# Output of a DFT surrogate for known or invented materials (not first-principles results)

Task: estimate the ML-DFT-r2SCAN result for TiRu6Hf5 (Cmmm).
Answer: compression modulus 217 GPa

Task: estimate the ML-DFT-PBEsol result for Ho3 In1 Rb2 Te6 (R3m, rhombohedral).
Answer: compression modulus 29.9 GPa